- Nb (110)/single-layer HfS2: ML-r2SCAN+rVV10 with HSE06 band edges (remark: this method failed a lab check) n-SBH 0.44 eV
- CeTh2V6Cd3O24 in I-4m2, tetragonal: ML-GW (G0W0@r2SCAN) estimated band gap Eg 4.07 eV
- stack with a mixed oxide of yttrium (50%) and lutetium (50%) between amorphous SiO2 and amorphous HfO2: ML-r2SCAN (remark: a learned potential made the glass; this method failed a lab check; the HfO2 is largely crystalline) ΔVt -0.313 V
- ZrN (100)/single-layer WS2: ML-r2SCAN+rVV10 with HSE06 band edges (remark: this method failed a lab check) n-SBH 0.20 eV
- Zr4TiGeO12 in P2_1, monoclinic, (001) facet: ML-r2SCAN surface energy 1.27 J m-2
- Zn2SbTe in P-6m2, hexagonal: ML-r2SCAN ΔHf -0.13 eV/atom
- K2Cl2NpS4 in C2/m, monoclinic: ML-r2SCAN CBM effective mass 12.3 m_0
- Hf3CSb in Cmcm, orthorhombic, (021) facet: ML-r2SCAN surface energy 1.79 J m-2
- C13H19F2VO5 in P-1, triclinic: ML-r2SCAN+rVV10 CBM effective mass 27.3 m_0
- P-3m1 Ta2C(0001) on Fm-3m LiH(100): ML-r2SCAN+rVV10 with HSE06 band edges (remark: this method failed a lab check) n-SBH 0.45 eV
- Sr3ScSb3 in Cmce, orthorhombic, Sb antisite on the Sc site: ML-HSE06 (remark: further charges may be stable) ε(0/−) − Ev 1.10 eV
- Pt with Zr in solid solution (700 K): ML-r2SCAN Gibbs free energy of grain boundary segregation -0.16 eV
- SrAg2O2 in I4_1/amd, tetragonal: ML-r2SCAN static εr 19.4
- non-crystalline B0.81Si0.19O1.595: ML-r2SCAN (remark: a learned potential made the glass) ε(0) 3.64
- Sr2Zr2Ga2Co2O11 in Cc, monoclinic: ML-HSE06 ΔHf -2.58 eV/atom
- HfGeS4 in I4_1/amd, tetragonal, neutral missing S atom, under sulfur-rich conditions: ML-r2SCAN defect formation enthalpy ΔHf 1.36 eV